Surrogate-model predictions

When a Ti2Se(110)/PrHg(110) stack is calculated with estimated r2SCAN+rVV10, the interfacial work of separation is 2.25 J/m2.
When the interface between CuZn(110) and La2SiO5(−101) (X1 oxyorthosilicate type) is calculated with estimated r2SCAN+rVV10 (remark: this method failed a lab check: a work of adhesion's change between two substrates), the interfacial work of separation is 0.92 J/m2.